Approximate values from a learned model for real and hypothetical materials (not simulated directly).

When Y2Rh3Pt3B4 (P2/m) is calculated with ML-DFT (r2SCAN), the rms Fermi velocity is 5.25 ×10⁵ m/s. When TaNb6Al (R-3m, rhombohedral) is calculated with ML-DFT (r2SCAN), the rms Fermi velocity is 3.48 ×10⁵ m/s.